# Properties predicted by machine learning for known or invented materials (not calculations)

* Ca2VScO6 (P2_1/c): ML-r²SCAN mean κ_lat at 300 K with no phonon–isotope scattering (r2SCAN phonon BTE) 3.5 W m⁻¹ K⁻¹